Formula & Space group & Functional & Bulk elastic modulus [GPa] \\
\hline
Sc$_{6}$RhIr$_{5}$ & C2, monoclinic & ML-r²SCAN & 172 \\